MoSe2(0001) covered by InGaSb2(001) [zincblende (100)]
functional: ML-r²SCAN+rVV10
remark: this method failed a lab check
work of separation: 0.28 J/m²

As4CoGaRh3 in Pm, monoclinic, neutral Rh vacancy, Rh-rich
functional: ML-DFT (r2SCAN)
formation energy: 1.53 eV

KTaO3/PbSnO3 heterojunction (substrate: KTaO3(001))
functional: an ML model of a dielectric-dependent hybrid with spin–orbit coupling
remark: this method failed a lab check
hole barrier from the first layer into the second: -0.60 eV

Sr2Al16InRh3S29 in F-43m
functional: ML-DFT (r2SCAN)
bulk modulus: 85 GPa

AgZn2InS4 in I-42m, Gd on Zn's site
functional: ML-hybrid DFT (HSE06)
remark: further charges may be stable; 4f levels left out
transition level above valence band (+1/0): 2.19 eV

Ca2TiSnSi2O10 in P-1, Ni on Sn's site
functional: ML-r²SCAN with HSE06 band edges
remark: further charges may be stable
transition level above valence band (0/-1): 1.93 eV

amorphous NbNO5 on GaN
functional: ML-r²SCAN with hybrid band edges
remark: a learned potential made the glass; this method failed a lab check
electron barrier: 1.04 eV

AgGaTe2(101)/AlP(110) stack
functional: ML-r²SCAN+rVV10 with HSE06 band edges
valence offset (film less substrate): 0.94 eV

CuInSSe in Pmm2, orthorhombic
functional: ML-DFT (r2SCAN)
electron effective mass: 0.085 m_e

AlN2Ti in P4/nmm, tetragonal, neutral N vacancy, N-rich
functional: ML-DFT (r2SCAN)
formation energy: 3.27 eV

monolayer MoSSe (S side down) on TiSe2
functional: ML-r²SCAN+rVV10 with HSE06 band edges
remark: this method failed a lab check
electron barrier: 1.03 eV

Re2Rh in Cmcm, (100) surface
functional: ML-DFT (r2SCAN)
work function: 4.91 eV

amorphous Fe53Ga30B17
functional: ML-DFT (r2SCAN)
remark: a learned potential made the glass
density: 7.39 g/cm³

(10-17)-oriented LiS9Sc2Y7 surface in R-3m, rhombohedral
functional: ML-DFT (r2SCAN)
work function: 2.54 eV

elemental ruthenium (Ru) in P6_3/mmc, hexagonal, dilute-limit Ba incorporation
functional: ML-DFT (r2SCAN)
heat of solution from its element: 6.11 eV

Al12Ga8In5Pd25 in R3m, rhombohedral
functional: ML-DFT (r2SCAN)
bulk modulus: 142 GPa

In0.1875Al0.375Ga0.4375As/In0.5Al0.0625Ga0.4375As0.1875P0.8125 heterojunction (substrate: In0.125Ga0.875As(001))
functional: ML-HSE06 with spin–orbit coupling
remark: this method failed a lab check
hole barrier from the first layer into the second: 0.21 eV

CaF4Sr in Cmc2_1, orthorhombic, Sr self-interstitial
functional: ML-hybrid DFT (HSE06)
remark: further charges may be stable
transition level above valence band (+1/0): 8.19 eV

C14H30N2O14 in P-1, triclinic
functional: ML-DFT (r2SCAN)
bulk modulus: 19.6 GPa

amorphous 64.9SiO2–20.3B2O3–14.9Al2O3 (mol%)
functional: ML-DFT (r2SCAN)
remark: a learned potential made the glass
static dielectric constant: 4.22

Fm-3m Co2FeAl(111) on Cmc21 BaZnF4(110)
functional: ML-r²SCAN+rVV10 with HSE06 band edges
remark: this method failed a lab check
electron barrier: 2.22 eV

BaSe3Te in P1, triclinic
functional: ML-r²SCAN+rVV10
hole mass: 0.75 m_e

HfCu4Al in F-43m
functional: ML-DFT (r2SCAN)
bulk modulus: 155 GPa

(101)-oriented BiF7Fe2O surface in Imm2, orthorhombic
functional: ML-DFT (r2SCAN)
surface energy: 0.41 J/m2

amorphous SiO2/HfO2 with a dipole layer of B oxide (3.6×10¹⁴ cations/cm²)
functional: ML-DFT (r2SCAN)
remark: a learned potential made the glass; this method failed a lab check; the HfO2 is largely crystalline
threshold shift: -0.140 V

Cs2Cd3I8 in Cm, (010) surface
functional: ML-r²SCAN+rVV10
ionization potential: 6.22 eV

AlP(110) covered by TeO2(101)
functional: ML-r²SCAN+rVV10
remark: this method failed a lab check
work of separation: 1.11 J/m²

As23Br23O24Os2 in P1, triclinic
functional: ML-HSE06+D3
predicted band gap: 2.10 eV

amorphous Te64B36 oxide
functional: ML-DFT (r2SCAN)
remark: a learned potential made the glass
static dielectric constant: 15.9

Sb2Te3(0001)/TiS3(001) stack
functional: ML-r²SCAN+rVV10 with HSE06 band edges
valence offset (film less substrate): 0.78 eV

Mo2B/Si(111) Schottky junction
functional: ML-r²SCAN with HSE06 band edges
remark: this method failed a lab check
electron barrier: 0.50 eV

AlGeTa6 in Pm-3, cubic
functional: ML-DFT (r2SCAN)
resistivity at 300 K: 110 μΩ cm